crystal, symmetry, theory, elastic constant C44 [GPa]
UW, Cmmm, ML-DFT (r2SCAN), 65.3
Ti2Ga17, R-3m, ML-DFT (r2SCAN), 31.5